Estimates, from a fitted model

Columns: ML-estimated band gap [electron volts]; ML-estimated Debye temperature θ_D [K]; ML-estimated atomic volume [Å³ per atom]
NaNb3(TeS6)2: 1.49 238 23
AlLaOSSe: 2.77 295 20
Cu2.4Ag0.6SbS4: 0.93 271 20
Ba2As0.72Sb1.28S5: 1.83 213 28
Ge3S3Yb2: 1.04 281 21
O4Sc4Se4Ti: 0.26 350 17.2
Sb2Se2.9O0.1 (Pnma, #62): 1.14 176 27
La2GeCoO6: 2.21 443 12.1
LaMgOP (P4/nmm, #129): 2.10 406 19.1
SnBi4Te6.6Se0.4 (P-3m1, #164): 0.21 151 33
Na0.5Rb0.5SnN: 1.40 278 20
Bi2O9Sr3Te: 2.56 330 15.2
Cl3PZn3: 3.04 251 23
Ag2F12SbV: 2.72 189 14.4
Br4InNaO12: 4.82 238 15.5
MoO4Te: 2.73 279 14.5
As4Ba3Dy2S16: 2.49 228 26
K1.94Cs0.06Cd3Te4: 2.24 138 35
Na2HfGa2S6: 2.84 234 23
PdC4S2Br2: 2.20 164 22
CuO7Sm2W: 2.32 381 12.4
Mg5B3S8.82Se0.18F: 3.53 380 18.8
Br3SbSe2Sn2 (Cmcm, #63): 1.69 153 31
Li6WN4: 3.14 529 10.0
Ca0.97Sr0.03H2: 4.06 542 12.3
FeRe2S2.4O5.6 (P-3m1, #164): 1.56 279 16.1
Pb2.47Sn0.53O4: 2.53 206 17.1
Tl2Al2SeS3: 2.54 185 25
Cu1.6Zn1.1875Hg0.0625Sn0.98Se4: 0.99 238 23
BaCu2Ge0.67Se4Sn0.33: 1.72 228 25
Ag2BaS4Si: 2.40 223 23
ZnIn2Se1.96Te2.04: 1.58 193 30